Read every value below as a machine-learned estimate of what the stated method would give, not as a calculation or measurement. Some random noise has been added.

With the ML-estimated DFT-HSE06 functional, the total cluster binding energy for a vacancy with one Mg and two Sb on neighbouring lattice sites in diamond cubic silicon (remark: all defects neutral) works out to 5.47 eV.
[ML-estimated DFT-r2SCAN] The segregation energy (final minus initial energy as the dopant leaves the semiconductor interior for the best interface site) for an interface between ZrRh₃ (relaxed from COD 1539035) and Si (001) containing a substitutional Be atom (remark: an idealized interface) is -1.97 eV.
System: the (Mg_In + Sn_In) complex in CuAu-I ordered InGaAs2 (ordered alloy); functional: ML-estimated DFT-HSE06; binding energy (neutral pair from neutral constituents, energy released on pairing): 0.9 eV.
The table lists the ML-estimated DFT-HSE06 interstitial detachment energy (cost of moving the added interstitial far from the cluster, all species neutral) for Mo at an interstitial site attached to a single TeV defect in diamond cubic Si as 3.1 eV.
The predicted work of separation for the Ca (001)/WC-ended ζ-Fe2N-type W₂C (110) boundary decorated with 3.3 O atoms per square nanometre (remark: not checked against measurements), using ML-estimated DFT-r2SCAN, is about 1.8 J m-2.
Checked the ML-estimated DFT-HSE06 binding energy (> 0 is attractive) for neutral defects for a pair made of an interstitial O atom and an interstitial Zr atom in Si (silicon) and got 0.7 eV.
